Properties predicted by machine learning (not first-principles results)

ML-r2SCAN run on Y21Mn21Ga2Co7Ag27 (space group P-1) finished: formation energy per atom = -0.2 eV/atom
ML-r2SCAN run on ZrMn6Ge4(10-11) (space group R-3m) finished: surface energy σ = 1.3 J/m²